Rough figures, taken from calculations and perturbed at random

| compound | symmetry | case | functional | remark | result |
|---|---|---|---|---|---|
| beta-gallium sesquioxide | - | Vac_O–Be_Ga pair | approximate DFT-HSE06 | - | E_bind for (Be_Ga-Vac_O)′ formed from Be_Ga′ + Vac_O^× (positive = bound) 0.33 eV |
| 4H-carborundum | - | Si_C–O_C pair | approximate DFT-HSE06 | - | E(2+/0) - E_VBM 1.07 eV |
| m-zirconium(IV) oxide | - | Vac_O–Mg_Zr pair | approximate DFT-HSE06 | - | E_bind for (Mg_Zr-Vac_O)′ formed from Mg_Zr′′ + Vac_O^• (positive = bound) 0.8 eV |
| elemental silicon-I | - | B_Si–Au_Si pair | approximate DFT-HSE06 | at or just beyond a band edge in HSE06 | E(2+/+) - E_VBM -0.17 eV |
| molybdenite (moly disulfide) | P63/mmc | Ta_Mo–F_S pair | approximate DFT-HSE06 | - | E_bind for Fermi level in the middle of the gap (positive = bound) 0.46 eV |
| cubic yttrium sesquioxide | - | O_i–F_O pair | approximate DFT-HSE06 | F_O–O_i(-1) has rearranged away from the named sites | E_bind for Fermi level in the middle of the gap (positive = bound) 1.84 eV |
| monoclinic hafnium(IV) oxide | - | Mg_Hf–Lu_Hf pair | approximate DFT-HSE06 | the host may rearrange around Lu_Hf–Mg_Hf(+2); the host may rearrange around Mg_Hf(+2) | E_bind for Fermi level at the host's own trapped hole's level (positive = bound) 0.43 eV |
| h-boron nitride | - | C_N–B_N pair | approximate DFT-HSE06 | - | E(-/2-) - E_VBM 4.99 eV |
| hafnon (hafnium(IV) silicate) | - | H_i–Ti_Hf pair | approximate DFT-HSE06 | - | E_bind for (Ti_Hf-H_i)′′′ formed from Ti_Hf′′ + H_i′ (positive = bound) -0.42 eV |